Approximate values from a learned model for known or invented materials (not simulated directly).

compound & space group & functional & E$_{form}$ [eV/atom] \\
\hline
orthorhombic KNa$_{2}$PO$_{4}$ & Pna2$_{1}$ & ML-BEEF-vdW & -2.3 \\
orthorhombic NaAlB & Cmcm & ML-DFT (r2SCAN) & 0.0 \\